# A fitted model's guesses for real and hypothetical materials

Compound  Functional  Remark  Separation work [J/m^2]
TiAl(101) deposited on CuAlO₂(011̄2) (delafossite type)  ML-r2SCAN+rVV10  this method failed a lab check  1.85